{"compound": "amorphous Hf63Sr37 oxide", "method": "ML-DFT (r2SCAN)", "remark": "a learned potential made the glass", "static relative permittivity": 16}
{"compound": "C13H13CuKN2O3S", "space_group": "P-1", "method": "ML-hybrid DFT (HSE06)", "estimated energy band gap [eV]": 3.2}
{"compound": "Ti4AgC2S", "space_group": "P-6m2", "method": "ML-DFT (r2SCAN)", "formation enthalpy [eV atom⁻¹]": -1.0}
{"compound": "Li2Mg(CO3)2·4H2O", "space_group": "P21/c", "system": "(001) surface, from the bulk band edges", "method": "ML-r2SCAN+rVV10", "ionization energy [eV]": 6.8}